Neural-network predictions for materials that may not exist (not first-principles results).

Formula  Method  Conduction band offset (film relative to the substrate) [eV]
Sb₂Se₃ (100)/Sr₃Ti₂O₇ (001) heterostructure  ML-r2SCAN+rVV10 with HSE06 band edges  -2.18
P63/m Ba4Ta2O9(10-10) on I41/a BaMoS4(001)  ML-r2SCAN+rVV10 with HSE06 band edges  3.57
La₂O₂S (0001)/hexagonal CdSe (112̄0) heterostructure  ML-r2SCAN+rVV10 with HSE06 band edges  2.04
Pm-3m SrMnO3(100) on Pnma BaCu2S2(101)  ML-r2SCAN+rVV10 with HSE06 band edges  -1.48